These calculated values have been blurred a little, so none is exact

With approximate HSE, we obtain for the Mg_Al-Si_Al complex in w-AlN an E_bind for Mg_Al^{-1} + Si_Al^{+1} → (Mg_Al–Si_Al)^{0} (positive means attraction) of 0.78 eV.